# Estimates from a network trained on simulations for known or invented materials

Formula	Space group	System	Theory	Result
ZnGd2GeO6	R3	evaluated at temperature T = 300 K	ML-r2SCAN meta-GGA	median phonon group velocity (heat-carrying modes) 2.7 km/s
Sr10NiPdSe8	C2/m	-	ML-r2SCAN meta-GGA	C12 23 GPa